# Approximate values from a learned model for known or invented materials (not simulated directly)

Calculations on Sb solute in Mo at 800 K with ML-r²SCAN yield a grain-boundary segregation free energy ΔG_seg of -1.09 eV. Calculations on amorphous 54.4Ta2O5–40MgO–5.6Nb2O5 (mol%) with ML-r2SCAN+rVV10 (remark: a learned potential made the glass) yield a formation energy per atom of -3.03 eV atom⁻¹. Calculations on O11P2W2 (R-3m) with ML-r2SCAN+U yield an effective mass of holes of 4.8 m_e. Calculations on NiSi2/AlGaN2(0001) with ML-r²SCAN yield an interfacial energy per unit area (γ_int) of 1.16 J/m^2. Calculations on CuLa2O6Zr (I-4m2) with ML-HSE yield an estimated band gap of 2.98 eV. With ML-r²SCAN, we obtain for Al7Cu24Sn (Fm-3m) a G-modulus of 46.8 GPa. Calculations on amorphous Hf52Ta32H16 oxide with ML-r2SCAN+rVV10 (remark: a learned potential made the glass) yield a mass per unit volume of 8.42 g/cm³. Calculations on CdF12FrP2PbTl (P-31c) with ML-r²SCAN yield a formation energy per atom of -2.64 eV atom⁻¹. With ML-RPBE, we obtain for the (110) surface of CoCs2H12KMn3 (Cm) a RPBE adsorption energy of N of 0.68 eV. With ML-r²SCAN, we obtain for K4O11Si4Sr (F-43m) an estimated band gap of 4.85 eV. Calculations on CuNaTe2 (I4/mcm) with ML-r2SCAN+rVV10 yield a formation energy per atom of -0.41 eV atom⁻¹. With ML-r2SCAN+rVV10, we obtain for a-Sb49As7Se27Te17 (remark: a learned potential made the glass) a formation energy per atom of -0.03 eV atom⁻¹.